Approximate values from a learned model for known or invented materials:

ML-DFT-r2SCAN run on orthorhombic Sc3Pt4Si4 (space group #71) finished: resistivity × MFP along the best axis = 17.0 ×10⁻¹⁶ Ω m²